Q: What does ML-DD-RSH-CAM give for Dy_Ba in Ba16AlV8Ga7O48 (space group P-1) (remark: further charges may be stable; 4f levels left out)?
A: The transition level below conduction band (0/-1) is 0.53 eV.

Q: What does ML-r2SCAN give for K2GeN2 (space group P1)?
A: The vibrational free energy (200 K) is 36.3 meV/atom.